Estimates for ideal, clean interfaces

Calculations on bcc W(110) deposited on TaN(10-10) (P-6m2) with estimated r2SCAN+rVV10 yield a W_sep of 3.47 J m⁻².
With estimated r2SCAN+rVV10, we obtain for monoclinic Co2Al9(001) deposited on fcc Rh(110) a W_sep of 5.62 J m⁻².
Calculations on tetragonal TaAs(001) deposited on cubic BP(110) with estimated r2SCAN+rVV10 (remark: this method failed a lab check: work of separation) yield a W_sep of 3.5 J m⁻².
With estimated r2SCAN+rVV10, we obtain for hexagonal ZrB2(11-20) deposited on hexagonal Co(10-11) a W_sep of 4.05 J m⁻².
Calculations on Pd(111) on MgF2(100) (rutile structure) with estimated r2SCAN+rVV10 (remark: this method failed a lab check: a work of adhesion's change between two substrates) yield a W_sep of 0.48 J m⁻².
Calculations on tetragonal Hf5Te4(110) deposited on cubic ScS(100) with estimated r2SCAN+rVV10 yield a W_sep of 0.95 J m⁻².
With estimated r2SCAN+rVV10, we obtain for I4/m Nb4N5(001) on Fm-3m TiN(100) a W_sep of 2.05 J m⁻².
With estimated r2SCAN+rVV10, we obtain for rhombohedral Ni3Se2(10-11) deposited on rocksaline MgMoN2(10-12) (remark: this method failed a lab check: work of separation) a W_sep of 1.05 J m⁻².
Calculations on tetragonal ZnSnP2(100) deposited on tetragonal SrWO4(001) with estimated r2SCAN+rVV10 yield a W_sep of 0.44 J m⁻².
Calculations on L12 ScRh3(110) deposited on hexagonal Zn(0001) with estimated r2SCAN+rVV10 yield a W_sep of 3.65 J m⁻².
Calculations on tetragonal Fe2B(101) deposited on rhombohedral RbTbSe2(10-11) with estimated r2SCAN+rVV10 (remark: this method failed a lab check: work of separation) yield a W_sep of 0.88 J m⁻².
With estimated r2SCAN+rVV10, we obtain for cubic Fe4N(111) deposited on orthorhombic SrZnO2(001) (remark: this method failed a lab check: work of separation) a W_sep of 2.2 J m⁻².